A fitted model's guesses for real and hypothetical materials (not simulated directly):

We ran ML-r2SCAN meta-GGA on Rb6Ba2SrTi6O18 (P1) and found that its atomic volume is 18.2 Å³ per atom.
We ran ML-r2SCAN meta-GGA on monoclinic intermetallic Al<sub>3</sub>FeRh (P2<sub>1</sub>/m) and found that its interband part of Im ε(ω) at a photon energy of 0.5 eV is 39.8.
We ran ML-r2SCAN+rVV10 on TlErS<sub>2</sub>(0001) on a CoAl<sub>2</sub>O<sub>4</sub>(100) substrate and found that its interface dipole (ID) is -1.38 eV.
When orthorhombic GeP<sub>2</sub>S<sub>7</sub>(100) (Fddd) is calculated with ML-r2SCAN+rVV10, the predicted E<sub>g</sub>(surface) is 1.81 eV.
When CaBa2F6 (C2/m) is calculated with ML-r2SCAN meta-GGA, the maximum ω<sub>LO</sub>(Γ) is 437 1/cm.
When orthorhombic intermetallic ScHfTi (Cmcm) is calculated with ML-r2SCAN meta-GGA, the rms band velocity at the Fermi level is 2.51 ×10⁵ m/s.
We ran ML-r2SCAN meta-GGA on CsTaO3 (Amm2) and found that its vibrational free energy at 1000 K is -280 meV/atom.
When tetragonal ordered Ti<sub>0.2</sub>Zr<sub>0.8</sub>C (I4/mmm) is calculated with ML-r2SCAN meta-GGA, the maximum Drude plasma frequency is 3.46 eV.